Properties predicted by machine learning for real and hypothetical materials:

Ba2LiGaO3S in P4/nmm, Co on the Ga site (CoGa), at the allowed chemical potentials that minimize its formation energy
functional: ML-r2SCAN with HSE06 band edges
remark: further charges may be stable
formation energy ΔEf with the Fermi level at the center of the bandgap: 0.13 eV

Ca2Cu2ZrS5 in C2/m, S vacancy, in the growth that favours it most
functional: ML-r2SCAN+rVV10 with HSE06 band edges
remark: further charges may be stable
formation energy ΔEf with the Fermi level at the center of the bandgap: 1.57 eV

ReTcSe2S2 in P1, Re self-interstitial (Re(i)), at the allowed chemical potentials that minimize its formation energy
functional: ML-r2SCAN+rVV10 with HSE06 band edges
remark: further charges may be stable
formation energy ΔEf with the Fermi level at the center of the bandgap: 3.99 eV

BaSr3Ti4O12 in I4mm, Al on the Ti site (AlTi)
functional: an ML model of the study of a defect (r2SCAN, against HSE06's band edges, with one trapped carrier's self-interaction removed)
remark: further charges may be stable
ΔEf of the defect at midgap under optimal growth conditions for its formation: 0.00 eV

CaNb2O6 in Pmc21, interstitial H
functional: an ML model of the study of a defect (r2SCAN, against HSE06's band edges)
remark: further charges may be stable
ΔEf of the defect at midgap under optimal growth conditions for its formation: -0.46 eV

Cs2SnAs2 in Ibam, antisite Cs on the As sublattice (CsAs), at the allowed chemical potentials that minimize its formation energy
functional: ML-r2SCAN+rVV10 with HSE06 band edges
remark: further charges may be stable
formation energy ΔEf with the Fermi level at the center of the bandgap: 1.72 eV

MgB7 in Imma, Li interstitial (Li(i))
functional: an ML model of the study of a defect (r2SCAN, against HSE06's band edges)
remark: further charges may be stable
ΔEf of the defect at midgap under optimal growth conditions for its formation: 0.65 eV

Ba3Al2N4 in Pnna, interstitial Mg
functional: an ML model of the study of a defect (r2SCAN+rVV10, against HSE06's band edges)
remark: further charges may be stable
ΔEf of the defect at midgap under optimal growth conditions for its formation: 2.24 eV

Sr2TiO4 in I4/mmm, antisite Ti on the Sr sublattice (TiSr), at the allowed chemical potentials that minimize its formation energy
functional: ML-r2SCAN with HSE06 band edges
remark: further charges may be stable
formation energy ΔEf with the Fermi level at the center of the bandgap: -1.50 eV

BiIn3Se4 in Cc, Bi self-interstitial (Bi(i)), at the allowed chemical potentials that minimize its formation energy
functional: ML-r2SCAN+rVV10 with HSE06 band edges
remark: further charges may be stable
formation energy ΔEf with the Fermi level at the center of the bandgap: 0.84 eV

In2AlAs3 in I-4m2, Cr on In's site
functional: an ML model of the study of a defect (r2SCAN, against HSE06's band edges)
remark: further charges may be stable
ΔEf of the defect at midgap under optimal growth conditions for its formation: 1.33 eV

MgGeO3 in R-3, Li on the Mg site (LiMg), at the allowed chemical potentials that minimize its formation energy
functional: ML-r2SCAN with HSE06 band edges
remark: further charges may be stable
formation energy ΔEf with the Fermi level at the center of the bandgap: 0.32 eV

AgZnBTe3 in Cm, Cl on the Te site (ClTe), at the allowed chemical potentials that minimize its formation energy
functional: ML-r2SCAN+rVV10 with HSE06 band edges
remark: further charges may be stable
formation energy ΔEf with the Fermi level at the center of the bandgap: 1.69 eV

KLaNb2O7 in Amm2, F on the O site (FO)
functional: an ML model of the study of a defect (r2SCAN, against HSE06's band edges)
remark: further charges may be stable
ΔEf of the defect at midgap under optimal growth conditions for its formation: -1.48 eV

SrZn2As2 in Pnma, Zn self-interstitial (Zn(i)), at the allowed chemical potentials that minimize its formation energy
functional: ML-r2SCAN with HSE06 band edges
remark: further charges may be stable
formation energy ΔEf with the Fermi level at the center of the bandgap: 2.18 eV

AlCoSbS4 in Pnma, antisite S on the Co sublattice (SCo), at the allowed chemical potentials that minimize its formation energy
functional: ML-r2SCAN+rVV10 with HSE06 band edges
remark: further charges may be stable
formation energy ΔEf with the Fermi level at the center of the bandgap: 2.10 eV

YCuS2 in Pnma, Zn on the Cu site (ZnCu), at the allowed chemical potentials that minimize its formation energy
functional: ML-r2SCAN with HSE06 band edges
remark: further charges may be stable
formation energy ΔEf with the Fermi level at the center of the bandgap: 0.73 eV

Ag2GeSe2S in Pma2, Pd on the Ag site (PdAg), at the allowed chemical potentials that minimize its formation energy
functional: ML-r2SCAN with HSE06 band edges
remark: further charges may be stable
formation energy ΔEf with the Fermi level at the center of the bandgap: 1.01 eV

GaAlN2 in P3m1, Pm on the Ga site (PmGa), at the allowed chemical potentials that minimize its formation energy
functional: ML-r2SCAN with HSE06 band edges
remark: further charges may be stable
formation energy ΔEf with the Fermi level at the center of the bandgap: 2.28 eV

InVO4 in P2/c, Sn on the In site (Sn(In)), at the allowed chemical potentials that minimize its formation energy
functional: ML-r2SCAN with HSE06 band edges
remark: further charges may be stable
formation energy ΔEf with the Fermi level at the center of the bandgap: -0.74 eV

Li4SrP2 in R-3m, H interstitial (H(i)), at the allowed chemical potentials that minimize its formation energy
functional: ML-r2SCAN with HSE06 band edges
remark: further charges may be stable
formation energy ΔEf with the Fermi level at the center of the bandgap: 1.24 eV

CuMg2GaS4 in I-42m, Ga vacancy (VGa), at the allowed chemical potentials that minimize its formation energy
functional: ML-r2SCAN with HSE06 band edges
remark: further charges may be stable
formation energy ΔEf with the Fermi level at the center of the bandgap: 2.21 eV

Na10YbSn12 in I-43m, B interstitial (B(i)), at the allowed chemical potentials that minimize its formation energy
functional: ML-r2SCAN with HSE06 band edges
remark: further charges may be stable
formation energy ΔEf with the Fermi level at the center of the bandgap: 2.87 eV

Ta2FePtSn2 in I-42d, N on Sn's site, in the growth that favours it most
functional: ML-r2SCAN with HSE06 band edges
remark: further charges may be stable
formation energy ΔEf with the Fermi level at the center of the bandgap: 6.19 eV